{"formula": "Hf2Zr3Zn", "sg": "P4/mmm", "xc": "ML-r2SCAN", "energy of formation [eV per atom]": -0.05}